ML-HSE06 + SOC predicts that the In0.5625Al0.4375As0.75P0.25/AlSb0.25As0.75 interface grown on AlAs(001) (remark: this method failed a lab check) has an electron barrier from In0.5625Al0.4375As0.75P0.25 into AlAs0.75Sb0.25 of -0.04 eV.
ML-HSE06 predicts that BaZnH4 (barium zinc hydride) (space group Cmc21) has an electronic part of the relative permittivity (εel) of 4.08.
ML-r²SCAN+rVV10 gives Pnma LaRhO3(001) on F-43m AlP(110) (remark: this method failed a lab check) a separation work of 2.53 J/m2.
an ML model of a dielectric-dependent hybrid + SOC gives the KNbO3/KNb0.25Ta0.75O3 interface grown on SrZr0.75Hf0.25O3(001) (remark: this method failed a lab check) a hole barrier from KNbO3 into KTa0.75Nb0.25O3 of 0.18 eV.
ML-r2SCAN gives the Ba-Ca-Mg compound BaCa3Mg2 (space group P4/mmm) a Drude plasma energy ħΩ_p of 3.41 eV.
ML-r2SCAN gives the Ti-Rh-Ir compound Ti6RhIr5 (space group C2/m) a formation enthalpy of -0.93 eV/atom.
ML-r²SCAN+U predicts that Ca5Co5O14 (calcium cobalt oxide) (space group C2) has a predicted Eg of 1.27 eV.
ML-RPBE gives the (100) face of Ba-Ca-Mg compound Ba3CaMg2 (space group P4/mmm) an E_ads(H) from RPBE of -0.46 eV.
ML-r²SCAN+rVV10 predicts that SrYKBi2 (space group Cmc21) has a bulk elastic modulus of 25.2 GPa.
ML-r²SCAN+rVV10 gives C8H10BrF3O (space group P-1) a me* of 5.3 m_e.
ML-r²SCAN+U predicts that PbNb4ScO12 (space group P1) has a bulk elastic modulus of 132 GPa.
ML-r2SCAN predicts that a-In15.4Si10.8Al9.2Zn3.1O61.5 (remark: a learned potential made the glass) has a dielectric constant κ (static) of 10.1.